Estimates for ideal, clean interfaces

Formula  Theory  Remark  Work of separation [J/m²]
TiO2(101) (I41/amd) on a Ba2TiO4(10-1) substrate  ML-predicted r2SCAN+rVV10  -  1.37
Cd(10-11) on a cubic CdSe(100) substrate  ML-predicted r2SCAN+rVV10  this method failed a lab check: work of separation  0.82
interface between Au(001) and Y-ended YB2(11−21)  ML-predicted r2SCAN+rVV10  this method has passed no lab check, and failed one on pairs that react  2.97
CuS2(110) on a Cu(110) substrate  ML-predicted r2SCAN+rVV10  -  2.15
Pd4Se(001) on a La2Sn2O7(100) substrate  ML-predicted r2SCAN+rVV10  this method failed a lab check: work of separation  2.03
YAg(111) on a SrCN2(11-20) substrate  ML-predicted r2SCAN+rVV10  this method failed a lab check: work of separation  1.12
Fm-3m Rh(111) on R-3m RbSmSe2(0001)  ML-predicted r2SCAN+rVV10  this method failed a lab check: work of separation  0.53
Ba2MgWO6(110) on a Si3Ge(112) [diamond structure (110)] substrate  ML-predicted r2SCAN+rVV10  -  1.66